Estimated by a model fitted to DFT

ML-estimated HSE06 run on wurtzite GaN (space group P63mc), N interstitial beside a Sc_Ga substitution finished: binding energy associated with Sc_Ga(0) + N_i(+1) → Sc_Ga–N_i(+1) = 0.21 eV
ML-HSE06 run on HfZrO4 (space group Pc), Mn_Zr substitution next to strontium at a hafnium site, an ordered alloy finished: complex binding energy, Mn_Zr(0) + Sr_Hf(-2) → Mn_Zr–Sr_Hf(-2) = 0.31 eV
ML-estimated HSE06 run on 3C-SiC (space group F-43m), Ge_Si-Cr_i complex finished: binding energy (positive if they attract) (Ge_Si(0) + Cr_i(+1) → Ge_Si–Cr_i(+1)) = -0.03 eV
ML-estimated HSE06 run on low quartz (SiO2), S_O-Sc_Si pair finished: binding energy with the Fermi level at the conduction band's bottom = 0.35 eV